Estimates, from a fitted model

# ML-estimated band gap [eV]; ML-estimated thermal conductivity [W/(m K)]
SrCAs2O7 | 4.96, 1.78
CsAlIn8S14 | 2.39, 1.07
I4K2Zn (No. 4) | 4.32, 0.57
Gd2TiNiO6 (No. 14) | 2.66, 2.52
Au3Cl15Cs2Pt | 1.80, 0.69
BiEr3S6 | 1.54, 0.85
LiDyZnO3 | 4.39, 3.62
K2Pr3AgSe6 | 2.06, 1.04
Nd2PdO4 (No. 139) | 1.13, 4.01
K4Ga2Ag2Bi6Te15 | 0.47, 0.411
BaNdBHS1.5O3.5 | 3.96, 1.50
Ti4H2O9 | 3.32, 3.68
PN0.96O0.04 | 3.06, 20.7
CsScP2O7 | 6.14, 2.45
Ti2MgSe8 | 0.80, 1.08
CsDyHgS3 | 3.11, 0.74